Estimated by a model fitted to DFT

According to estimated r2SCAN+rVV10, Pm-3m ScRh3(100) on Pa-3 FeS2(100) (remark: this method failed a lab check: work of separation) has a work of separation of 2.95 J/m². According to estimated r2SCAN+rVV10, KBiS2 (11-20) with an Al (100) overlayer (remark: this method failed a lab check: work of separation) has a work of separation of 0.7 J/m². At the estimated r2SCAN+rVV10 level, CoSi (100) with a FePt (101) overlayer shows a work of separation of 3.4 J/m². At the estimated r2SCAN+rVV10 level, PrH2 (111) with a Ti (0001) overlayer shows a work of separation of 2.4 J/m². At the estimated r2SCAN+rVV10 level, RbErS2 (0001) with a Co2AlSi2 (0001) overlayer (remark: this method failed a lab check: work of separation) shows a work of separation of 0.39 J/m². At the estimated r2SCAN+rVV10 level, WSi2 (101) with a ThNi2 (10-11) overlayer shows a work of separation of 3.25 J/m². At the estimated r2SCAN+rVV10 level, GeAsSe (001) with a Rb2TeCl6 (100) overlayer shows a work of separation of 0.15 J/m². At the estimated r2SCAN+rVV10 level, Zr2InN (0001) with a cubic TaN (100) overlayer shows a work of separation of 3.09 J/m². At the estimated r2SCAN+rVV10 level, Fm-3m Au(100) on Pm-3m RbMnF3(100) (remark: this method failed a lab check: work of separation) shows a work of separation of 0.68 J/m². According to estimated r2SCAN+rVV10, Sm2O2Se (01-11) with a KZnF3 (100) overlayer has a work of separation of 1.01 J/m². At the estimated r2SCAN+rVV10 level, PtGe (001) with a Tm (0001) overlayer shows a work of separation of 3.86 J/m². At the estimated r2SCAN+rVV10 level, InN (11-20) with a FeCo (110) overlayer (remark: this method failed a lab check: work of separation) shows a work of separation of 3.19 J/m². According to estimated r2SCAN+rVV10, LuS (100) with a LuIr2 (111) overlayer has a work of separation of 2.99 J/m². At the estimated r2SCAN+rVV10 level, Ca2PI (0001) with an YbHg (110) overlayer (remark: this method failed a lab check: work of separation) shows a work of separation of 0.43 J/m². At the estimated r2SCAN+rVV10 level, PaN (111) with a bcc W (111) overlayer shows a work of separation of 4.28 J/m². According to estimated r2SCAN+rVV10, PtAs2 (100) with an ErMg (100) overlayer (remark: this method failed a lab check: work of separation) has a work of separation of 3.19 J/m². According to estimated r2SCAN+rVV10, Ir4Si5 (001) with a Sn (100) overlayer has a work of separation of 1.94 J/m². According to estimated r2SCAN+rVV10, MnF2 (110) with a Cu (111) overlayer (remark: this method failed a lab check: work of separation) has a work of separation of 0.64 J/m². According to estimated r2SCAN+rVV10, SrMg2Bi2 (0001) with a SrNbO3 (010) overlayer (remark: this method failed a lab check: work of separation) has a work of separation of 1.33 J/m². At the estimated r2SCAN+rVV10 level, Cs2Se3 (110) with a Pd (100) overlayer (remark: this method failed a lab check: work of separation) shows a work of separation of 1.37 J/m². At the estimated r2SCAN+rVV10 level, P-6m2 ZrTe(11-20) on Fm-3m LaTe(100) shows a work of separation of 0.98 J/m². According to estimated r2SCAN+rVV10, I41/amd Sn(100) on C2/m Pt3Si(11-1) has a work of separation of 2.37 J/m². According to estimated r2SCAN+rVV10, Fm-3m SnF3(110) on Fd-3m C(110) has a work of separation of 0.97 J/m². At the estimated r2SCAN+rVV10 level, ZrAl3 (101) with an Al (100) overlayer shows a work of separation of 2.54 J/m². According to estimated r2SCAN+rVV10, BaTe3 (101) with a PtIn2 (111) overlayer (remark: this method failed a lab check: work of separation) has a work of separation of 0.96 J/m². At the estimated r2SCAN+rVV10 level, SrCl2 (111) with a Si2N2O (010) overlayer shows a work of separation of 0.78 J/m². According to estimated r2SCAN+rVV10, RuO2 (100) with a Bi (01-12) overlayer has a work of separation of 0.89 J/m². According to estimated r2SCAN+rVV10, Pnnm RuSb2(010) on Pnnm RuAs2(101) has a work of separation of 1.97 J/m². At the estimated r2SCAN+rVV10 level, V6C5 (0001) with a LuRh2 (111) overlayer shows a work of separation of 5.08 J/m². According to estimated r2SCAN+rVV10, V3B2 (100) with a Pt2B (0001) overlayer has a work of separation of 4.53 J/m². At the estimated r2SCAN+rVV10 level, tetragonal GeO2 (101) with a Ti5Al2C3 (0001) overlayer (remark: this method failed a lab check: work of separation) shows a work of separation of 5.59 J/m². At the estimated r2SCAN+rVV10 level, ZrGe2 (010) with a PdGa (110) overlayer shows a work of separation of 2.57 J/m².